Ga2 Sn2 Zn1 (No. 127) was studied in ML-r2SCAN, where its formation energy with spin-orbit coupling equals 0.16 eV/atom.
Bi1 La1 Pt1 (No. 186) was studied in ML-r2SCAN+rVV10, where its formation energy with spin-orbit coupling equals -1.05 eV/atom.